Machine-learning estimates, not calculations

ML-estimated r2SCAN+rVV10 predicts that the WN (0001) [P-6m2]/YNbO4 (22-1) [C2/c] interface (remark: this method failed a lab check: work of separation) has a work of separation of 2.06 J/m².

ML-estimated r2SCAN+rVV10 predicts that Fm-3m Na2O(110) on P-4m2 HgCdTe2(100) [zincblende (110)] has a work of separation of 0.65 J/m².

ML-estimated r2SCAN+rVV10 predicts that the Sr2NI (0001) [R-3m]/ScVO4 (100) [I4_1/amd] interface has a work of separation of 0.2 J/m².

ML-estimated r2SCAN+rVV10 gives the Ti (0001) [P6_3/mmc]/InGaP2 (100) [P-4m2] [zincblende (110)] interface (remark: this method failed a lab check: work of separation) a work of separation of 2.96 J/m².

ML-estimated r2SCAN+rVV10 predicts that the Mg (0001) [P6_3/mmc]/CaAg (010) [Cmcm] interface has a work of separation of 1.1 J/m².

ML-estimated r2SCAN+rVV10 predicts that the ZrTe3 (001) [P2_1/m]/GaAs (110) [F-43m] interface (remark: this method failed a lab check: work of separation) has a work of separation of 0.4 J/m².

ML-estimated r2SCAN+rVV10 predicts that Fm-3m Ba2MgWO6(100) on Pbam Bi2Al4O9(001) has a work of separation of 0.98 J/m².

ML-estimated r2SCAN+rVV10 predicts that the VNi3 (001) [I4/mmm]/HgF2 (100) [Fm-3m] interface (remark: this method failed a lab check: work of separation) has a work of separation of 3.67 J/m².

ML-estimated r2SCAN+rVV10 gives the Sc2Te3 (001) [Fddd]/KYS2 (0001) [R-3m] interface a work of separation of 0.25 J/m².

ML-estimated r2SCAN+rVV10 predicts that Pm-3n V3Sb(100) on P6422 TaSi2(10-10) has a work of separation of 4.11 J/m².

ML-estimated r2SCAN+rVV10 gives the LaMg2 (111) [Fd-3m]/Cu3Al (100) [Pmmn] interface a work of separation of 2.4 J/m².

ML-estimated r2SCAN+rVV10 predicts that Fd-3m ScNi2(100) on R-3m RbTmO2(0001) (remark: this method failed a lab check: work of separation) has a work of separation of 0.41 J/m².

ML-estimated r2SCAN+rVV10 predicts that I4/mmm MoSi2(110) on P63/mmc AlTi4N3(0001) has a work of separation of 5.05 J/m².

ML-estimated r2SCAN+rVV10 gives the GeO2 (101) [P4_2/mnm]/BaI2 (001) [Pnma] interface a work of separation of 0.48 J/m².

ML-estimated r2SCAN+rVV10 predicts that the GaN (10-10) [P6_3mc]/GeF2 (101) [P2_12_12_1] interface has a work of separation of 1.24 J/m².

ML-estimated r2SCAN+rVV10 predicts that the Ta6S (100) [C2/c]/NiSi2 (110) [Fm-3m] interface has a work of separation of 3.05 J/m².